Machine-learning estimates, not calculations

Compound; Space group; System; Theory; Result
monoclinic HfO2; -; Sc–Br complex (ScHf–BrO); ML-estimated HSE06; binding energy (positive if they attract) (Br_O(-1) + Sc_Hf(-1) → Br_O–Sc_Hf(-2)) 0.35 eV
wurtzite AlN; P63mc; Lu on Al's site next to S on N's site; ML-HSE06; binding energy (positive if they attract) (between neutral defects) 0.21 eV